Surrogate-model predictions

crystal, space group, system, functional, result
β-Si3N4, -, Li_Si-H_i complex, surrogate HSE06, energy released by the reaction Li_Si(-3) + H_i(+1) → Li_Si–H_i(-2) 3.41 eV
4H-SiC, P63mc, nearest-neighbor pair of a Cu interstitial and Sc substituting for Si, estimated HSE06, fixed-charge binding energy for Sc_Si(-1) + Cu_i(+1) → Sc_Si–Cu_i(0) 1.05 eV
silicon, -, 1NN complex of Au substituting for Si with the N interstitial, estimated HSE06, binding energy (attraction positive) for Au_Si(-1) + N_i(0) → Au_Si–N_i(-1) 1.41 eV
2H-MoS2, -, complex of silicon on the sulfur site and interstitial fluorine, estimated HSE06, pair binding energy for a Fermi level at the valence band's top 0.82 eV
"crystalline InGaZnO4, with Ga and Zn ordered in rows", -, complex of gallium on the zinc site and magnesium on the zinc site, ML-estimated HSE06, binding energy in the neutral charge state 0 eV
wurtzite AlN, P63mc, 1NN complex of Y substituting for Al with a single Na atom replacing Al, estimated HSE06, binding energy of the neutral pair 0.21 eV
β-Ga2O3, -, C on the Ga sublattice and Fe at a site normally held by Ga side by side, ML-estimated HSE06, Fermi-level-dependent binding energy at mid-gap 0.13 eV
wurtzite GaN, P63mc, nearest-neighbour pair of the Cr_i defect and an interstitial F atom, estimated HSE06, binding energy (attraction positive) for Cr_i(+2) + F_i(-1) → Cr_i–F_i(+1) 1.49 eV
polar orthorhombic HfO2, Pca21, Nb occupying one Hf site directly beside C occupying one O site, surrogate HSE06, binding energy associated with C_O(+4) + Nb_Hf(+1) → C_O–Nb_Hf(+5) 0.02 eV
cuprite Cu2O, -, Na atom at an interstitial site beside Br on the O site, ML-estimated HSE06, binding energy at E_F = the valence band's top -0.31 eV
zircon-type HfSiO4, -, 1NN complex of Zn at a site normally held by Hf with a single Si vacancy, estimated HSE06, binding energy for Zn_Hf(-2) + v_Si(-1) → Zn_Hf–v_Si(-3) -0.11 eV
orthorhombic Si2N2O, -, nearest-neighbor pair of a nitrogen atom occupying an oxygen site and substitutional cadmium on the silicon sublattice, estimated HSE06, charge-conserving binding energy for Cd_Si(+1) + N_O(+1) → Cd_Si–N_O(+2) 2.7 eV
c-In2O3, -, interstitial K atom as a nearest neighbour of Li at a site normally held by In, estimated HSE06, "energy lowering upon pairing, Li_In(-1) + K_i(+1) → Li_In–K_i(0) 1.11 eV"
cubic GaSb, -, Ta_Ga substitutional defect in the first coordination shell of a single Cl interstitial, ML-HSE06, binding energy of the neutral pair 0.37 eV
alpha-quartz silicon dioxide, -, defect pair of F in an interstitial position and vanadium in an interstitial position, ML-HSE06, "Eb ((F_i–vanadium_i)^2+ formed from F_i^0 + vanadium_i^2+, > 0 is attractive) 1.01 eV"
zinc-blende GaP, -, 1NN complex of Ba at a site normally held by Ga with substitutional O on the P site, ML-HSE06, reaction energy gain for Ba_Ga(-1) + O_P(0) → Ba_Ga–O_P(-1) 1.53 eV
"Hf0.5Zr0.5O2 in hafnia's polar orthorhombic form, with Hf and Zr in alternate (001) planes", -, Hf on the O sublattice adjacent to one Mn atom in an interstitial position, surrogate HSE06, binding energy with pair and constituents neutral 1.3 eV